Properties predicted by machine learning for materials that may not exist (not simulated directly):

Compound	Symmetry	Case	Method	Result
hexagonal SmMgTl intermetallic	P-62m, no. 189	-	ML-r2SCAN meta-GGA	cohesive energy per atom 3.15 eV/atom
triclinic V11Se8S8	P-1, no. 2	neutral sulfur vacancy, S-rich chemical potentials	ML-r2SCAN+rVV10	defect formation energy (no ionic relaxation) 3.37 eV
cubic Nb6IrSn intermetallic	Pm-3, no. 200	-	ML-r2SCAN meta-GGA	normalized volume derivative of the magnetic moment, (V/M)(dM/dV) 5.53
monoclinic WGa2Na8 intermetallic	C2/m, no. 12	-	ML-r2SCAN meta-GGA	D(EF) 0.409 per eV per atom